Estimates, from a fitted model

Table. ML-estimated coefficient of thermal conductivity [W/mK].
MnTiSn, 4.77
K2GeSeS2, 0.96
CrCu₂O₃, 4.93
TlLu5Se8, 1.25
Ag₂In₂Se₇Y₂, 0.78
Be₃K₄MgP₄, 5.3
Ho1.98Cd0.02O3, 7.5
Er₂I₉K₃, 0.53
EuCrAgAs3, 2.49
HoS₀.₂₅Se₀.₇₅, 16.2
Ag₂Se₄SnSr, 0.494
Li₃P₂Pr, 2.68
hexagonal K₃NdO₃ [P6₃/m, no. 176], 1.77
LiNbSe₂, 4.53
LuO₃Tb, 2.62
CdIn₁.₉Al₀.₁Te₄, 1.12